# Surrogate-model predictions for materials that may not exist

compound, space group, case, method, remark, result
Li₃Cd₂SiAs, P4̄m2, -, ML-r2SCAN meta-GGA, -, estimated band gap 0.3 eV
Ca₃Ga₂Si₃O₁₂, C2/c, "pair of Ca_Ga and Ga_Ca antisite defects, charge: 0", ML-r2SCAN meta-GGA, -, energy to exchange two nearby atoms 2.7 eV
CaSnO₃, Pnma, "Li_Ca center, in the growth that favours it most", ML-r²SCAN with HSE06 band edges, further charges may be stable, formation energy with Fermi level in mid gap 1.1 eV
InAuF₆, Pna2₁, -, ML-r2SCAN meta-GGA, -, formation energy -2.0 eV/atom
In₀.₂₅Ga₀.₇₅As₀.₄₃₇₅P₀.₅₆₂₅/InP heterostructure (substrate: GaSb(110)), -, -, ML-HSE06+SOC, this method failed a lab check, hole barrier from the first layer into the second 0.4 eV
TaRhAs, Pnma, "diffusion of interstitial rhodium, path: the easiest", ML-r²SCAN on a learned potential's paths, -, migration barrier 0.9 eV
amorphous Y86P14, -, -, ML-r2SCAN meta-GGA, a learned potential made the glass; the modulus is about 15% above a fully relaxed glass's, Young's modulus 48 GPa
single-layer WSe₂/TiC(100), -, -, ML-r²SCAN+rVV10, -, unrelaxed work of separation 0.4 J/m²